Surrogate-model predictions

ML-estimated r²SCAN+rVV10 gives TiAl(101) in contact with TeO2(101) (remark: this method failed a lab check: a work of adhesion's change between two substrates) an interfacial cleavage energy of 3.26 J/m2.

ML-estimated r²SCAN+rVV10 gives rhombohedral BiI3(01-12) with a face-centered cubic Au(111) overlayer (remark: this method failed a lab check: work of separation) a work of separation (WoS) of 0.57 J/m2.

ML-estimated r²SCAN+rVV10 gives Li(110) in contact with Li2CO3(001) (remark: this method failed a lab check: a work of adhesion's change between two substrates) an interfacial cleavage energy of 0.59 J/m2.

ML-estimated r²SCAN+rVV10 gives Fd-3m Lu2Sn2O7(110) on C2/m SrBi2O4(100) a work of separation (WoS) of 0.68 J/m2.